Estimates for ideal, clean interfaces

Formula, Method, Remark, Result
VNi3(112) grown on ThRh3(111), surrogate r2SCAN+rVV10, -, interface separation energy 4.28 J m-2
palladium(111) grown on iron(110), surrogate r2SCAN+rVV10, -, interface separation energy 4.44 J m-2
Pm-3m NbRh3(100) on Fd-3m ZrW2(110), surrogate r2SCAN+rVV10, -, interface separation energy 5.4 J m-2
Pnma GdScO3(001) on Cmc21 Ge2ON2(110), surrogate r2SCAN+rVV10, -, interface separation energy 1.77 J m-2
P4mm BaTiO3(110) on I4/mcm AgAuF4(110), surrogate r2SCAN+rVV10, -, interface separation energy 1.18 J m-2
tantalum disilicide (10-10) grown on AlTi4N3(0001), surrogate r2SCAN+rVV10, -, interface separation energy 4.31 J m-2
palladium monotelluride (10-10) grown on protactinium(110), surrogate r2SCAN+rVV10, -, interface separation energy 2.93 J m-2
iron(100) grown on nickel monoboride (010), surrogate r2SCAN+rVV10, -, interface separation energy 4.87 J m-2
chromium monoboride (021) grown on titanium diantimonide (112), surrogate r2SCAN+rVV10, -, interface separation energy 3.76 J m-2
cobalt aluminide (100) grown on Pd2B(010), surrogate r2SCAN+rVV10, -, interface separation energy 4.38 J m-2
Ga3PO7(11-20) grown on silver metagermanate (001), surrogate r2SCAN+rVV10, -, interface separation energy 2.05 J m-2
P-31c Ti3O(0001) on F-43m ZnTe(111)A, surrogate r2SCAN+rVV10, this method failed a lab check: work of separation, interface separation energy 2.22 J m-2
Ba2NF(10-14) grown on Bi2OS2(001), surrogate r2SCAN+rVV10, -, interface separation energy 0.66 J m-2
ditantalum nitride (10-10) grown on Mn5Ge3(10-10), surrogate r2SCAN+rVV10, -, interface separation energy 3.06 J m-2
titanium diantimonide (112) grown on zirconium disulfide (0001), surrogate r2SCAN+rVV10, this method failed a lab check: work of separation, interface separation energy 0.5 J m-2
strontium(0001) grown on scandium monogermanide (001), surrogate r2SCAN+rVV10, -, interface separation energy 1.43 J m-2
ε-GaSe(0001) grown on BaO2H2(001), surrogate r2SCAN+rVV10, -, interface separation energy 0.29 J m-2
NdCd(110) grown on magnesium titanate (01-12), surrogate r2SCAN+rVV10, this method failed a lab check: work of separation, interface separation energy 1.41 J m-2
Sc3InN(110) grown on SrBi2O4(100), surrogate r2SCAN+rVV10, this method failed a lab check: work of separation, interface separation energy 1.25 J m-2
Ti2InN(0001) grown on lanthanum oxysulfide (01-11), surrogate r2SCAN+rVV10, this method failed a lab check: work of separation, interface separation energy 1.92 J m-2
molybdenum monoboride (001) grown on zirconium digermanide (021), surrogate r2SCAN+rVV10, -, interface separation energy 2.48 J m-2
Fm-3m ThSe(100) on Fm-3m Rh(110), surrogate r2SCAN+rVV10, -, interface separation energy 3.63 J m-2
PdGa(111) grown on titanium(0001), surrogate r2SCAN+rVV10, -, interface separation energy 4 J m-2
gold(100) grown on gold(I) bromide (001), surrogate r2SCAN+rVV10, this method failed a lab check: work of separation, interface separation energy 0.46 J m-2
tantalum(110) deposited on Si-terminated pentatungsten trisilicide (110), surrogate r2SCAN+rVV10, "this method has passed no lab check, and failed one on pairs that react", work of interfacial separation per unit area 4.45 J m-2
yttrium(0001) deposited on B-terminated magnesium diboride (0001), surrogate r2SCAN+rVV10, "this method has passed no lab check, and failed one on pairs that react", work of interfacial separation per unit area 5.03 J m-2
tantalum monoboride (010) grown on copper(110), surrogate r2SCAN+rVV10, -, interface separation energy 4.19 J m-2
copper dialuminide (211) grown on MnIr(110), surrogate r2SCAN+rVV10, -, interface separation energy 4.01 J m-2
lanthanum monotelluride (100) grown on thorium(IV) nitride (0001), surrogate r2SCAN+rVV10, this method failed a lab check: work of separation, interface separation energy 1.28 J m-2
YbIn(111) grown on PtTe(0001), surrogate r2SCAN+rVV10, -, interface separation energy 1.36 J m-2
hexagonal boron nitride (0001) grown on dicalcium germanide (100), surrogate r2SCAN+rVV10, -, interface separation energy 0.32 J m-2
Ti2AlC(0001) grown on yttrium orthoaluminate (110), surrogate r2SCAN+rVV10, this method failed a lab check: work of separation, interface separation energy 2.46 J m-2